Estimates for ideal, clean interfaces

Within ML-r2SCAN+rVV10, HfH2(112) deposited on FeP2(010) (remark: this method failed a lab check: work of separation) is found to have a work per unit area to separate the interface into two free surfaces of 2.47 J/m^2.